The following values are all machine-learning estimates of the named functional's results, rather than calculations or measurements. Some random noise has been added.

In the case of As on the Ge sublattice in the interfacial region of trinickel silicide (Cu3Au type)/germanium(110) (remark: an idealized interface), the interfacial dopant segregation energy from estimated r2SCAN meta-GGA is -0.84 eV.
Applied to the Ta–Na complex (Ta<sub>Si</sub>–Na<sub>i</sub>) in diamond cubic Si, estimated HSE06 hybrid DFT gives the pairing energy for neutral defects (positive means attraction) as 1.7 eV.
This section concerns titanium nitride (001) on lanthanum phosphate (010) with 0.39 ML of H where the two meet (remark: not checked against measurements), whose relaxed work of separation in estimated r2SCAN meta-GGA is 0.3 J/m2.
In this work, the interfacial work of separation (both surfaces relaxed, impurity retained by the one that binds it more strongly) for antimony(0001)/ditungsten carbide (111) with an amount of S equivalent to 1/3 ML between film and substrate (remark: not checked against measurements) at the estimated r2SCAN meta-GGA level is 0.8 J/m2.
For reference, the estimated r²SCAN+rVV10 relaxed separation energy per unit area for platinum(111) in contact with PtCoO2(01-12) across an interface containing a sheet density of 2.9e14 Ti atoms per cm² (remark: this method has passed no lab check, and failed one on pairs that react) is 2.8 J/m2.
The binding energy (positive if they attract) (between neutral defects) that estimated HSE06 hybrid DFT assigns to a boron interstitial adjacent to a molybdenum interstitial (B_{i}–Mo_{i}) in rhombohedral perovskite lanthanum aluminate is 1.5 eV.
In the estimated HSE06 hybrid DFT description of Ge on Ga's site next to La on Ga's site in wurtzite GaN (P63mc), the pairing energy (isolated defects minus complex) for neutral pair from neutral constituents is 1.0 eV.
In the estimated HSE06 hybrid DFT description of the aluminum-indium pair ($\mathrm{Al_{Hf}}$–$\mathrm{In_{Hf}}$) in HfSiO$_4$ (I4$_1$/amd), the pairing energy (neutral defects, isolated defects minus complex) is 0.3 eV.
For a system consisting of a monovacancy with two C substituted in its first shell in α-Ge after capturing interstitial Ag, the estimated HSE06 hybrid DFT neutral-interstitial binding energy is 4.1 eV.
If estimated r²SCAN+rVV10 is used for the silver(111)/B-ended tantalum diboride (0001) interface after the addition of 5.2 H atoms per square nanometre (remark: this method has passed no lab check, and failed one on pairs that react), the resulting film-substrate work of separation (including relaxation, with the impurity remaining on the surface where it is more stable) is about 2.0 J/m2.
Checked the estimated r²SCAN+rVV10 impurity-modified work of separation for cobalt(0001) bonded to yttrium orthosilicate (-111) with H impurities at 1.1e15 cm⁻² in between (remark: this method failed a lab check: a work of adhesion's change between two substrates) and got 0.9 J/m2.
For the scandium(0001)-on-B-ended zirconium diboride (0001) interface carrying 11.5 atoms/nm² of H (remark: this method has passed no lab check, and failed one on pairs that react), the relaxed work of separation (impurity left on the energetically preferred surface) at the estimated r²SCAN+rVV10 level of theory is 7.1 J/m2.
Method: estimated HSE06 hybrid DFT; property: association energy (neutral pair from neutral constituents, energy cost of separating the pair); structure: W on Si's site next to interstitial Mo in diamond cubic Si (Fd-3m); value: 2.3 eV.
